Task: estimate the ML-r²SCAN result for IrB2H (P2/c, no. 13).
Answer: predicted band gap 0.00 eV